ML-DFT-HSE06 gives CaBi2S4 (Pnma) an estimated band-gap energy of 2.1 eV.
ML-DFT-HSE06 predicts that YZrP (I4/mmm) has an estimated band-gap energy of 0.0 eV.